Predictions of a model fitted to DFT for real and hypothetical materials (not simulated directly).

ML-r²SCAN+rVV10 with HSE06 band edges predicts that orthorhombic La₂TiO₅(001) on cubic Ge(110), fit 2 has a valence band lineup (La₂TiO₅ measured from Ge) of -3.65 eV.

an ML model of a dielectric-dependent hybrid with spin–orbit coupling predicts that the AgNbO₃/SrZr₀.₅Sn₀.₅O₃ interface, (001) orientation, at the in-plane lattice constant of AgNbO₃ (remark: this method failed a lab check) has a valence band lineup (AgNbO₃ measured from SrZr₀.₅Sn₀.₅O₃) of 1.45 eV.

ML-r²SCAN predicts that 2H-La₂Co₇ has a bulk elastic modulus of 105 GPa.

ML-r²SCAN+rVV10 predicts that amorphous Al60Zr25Si15 oxide (remark: a learned potential made the glass) has a formation energy per atom (E_form) of -3.28 eV per atom.